Estimates from a network trained on simulations (not calculations)

formula & symmetry & theory & result \\
\hline
HfMo$_2$ contact to GaN(10$\bar{1}$0) & - & ML-r2SCAN & interface energy 0.48 J/m² \\
monoclinic Cu$_2$RbBr$_5$ & P2$_1$/m & ML-r2SCAN+rVV10 & static dielectric constant 9.0 \\
orthorhombic MgErKTe$_3$ & Cmcm & ML-r2SCAN+rVV10 & mean lattice thermal conductivity with one isotope of each element at 300 K by the Boltzmann equation in r2SCAN 1.12 W/(m K) \\
monoclinic Ge$_2$Te$_3$ & C2/c & ML-r2SCAN+rVV10 & electron effective mass 0.55 electron masses \\